Surrogate-model predictions

Q: What does ML-predicted r2SCAN+rVV10 give for Pm-3m YAg(110) on R-3m RbLaO2(10-14) (remark: this method failed a lab check: work of separation)?
A: The ideal work of separation is 1.1 J/m2.

Q: What does ML-predicted r2SCAN+rVV10 give for a tetragonal TiSb₂ (110)/tetragonal MoO₂ (101) junction?
A: The ideal work of separation is 2.07 J/m2.

Task: estimate the ML-predicted r2SCAN+rVV10 result for a cubic SrMg (100)/γ′-Cu₃Al (001) junction.
Answer: ideal work of separation 2.31 J/m2

Task: estimate the ML-predicted r2SCAN+rVV10 result for a monoclinic Pt₃Si (101̄)/tetragonal SnO (001) junction (remark: this method failed a lab check: work of separation).
Answer: ideal work of separation 1.29 J/m2